Estimated by a model fitted to DFT

We ran estimated r2SCAN+rVV10 on the tetragonal VNi₃ (101)/orthorhombic CaBr₂ (010) interface (remark: this method failed a lab check: work of separation) and found that its work of separation W_sep is 0.93 J/m2.
We ran estimated r2SCAN+rVV10 on the cubic TiRu (111)/hexagonal InGaO₃ (0001) interface (remark: this method failed a lab check: work of separation) and found that its work of separation W_sep is 2.61 J/m2.